Learned estimates of DFT results for real and hypothetical materials (not calculations)

We ran ML-r²SCAN on Mg3Ca9Li12Sb2As12 in P-1 and found that its static permittivity is 18.0.